# Approximate values from a learned model for real and hypothetical materials (not simulated directly)

Q: What does ML-DFT-HSE06 give for H at the O position in perovskite BiInO3 (#33) (remark: further charges may be stable)?
A: The transition level above valence band (0/-1) is 3.15 eV.

Q: What does ML-r2SCAN+rVV10 with HSE06 band edges give for Im-3m Na(110) on P-3m1 TiS2(0001) (remark: this method failed a lab check)?
A: The electron barrier is 0.19 eV.

Task: estimate the ML-DFT-r2SCAN result for PtSbS (#14).
Answer: estimated band gap 0.05 eV

Task: estimate the ML-DFT-r2SCAN result for Sm2Se3SO12 (#9).
Answer: electron effective mass 4.7 m_e